| Crystal | Symmetry | Functional | Result |
|---|---|---|---|
| orthorhombic Pd₃BaSi₅ | Pmmn | ML-DFT-r2SCAN | Debye temperature 346 K |
| hexagonal Sr₅Ge₅Bi | P-6m2 | ML-DFT-r2SCAN | visible light transmission (VLT) through a 10 nm film 29.1 % |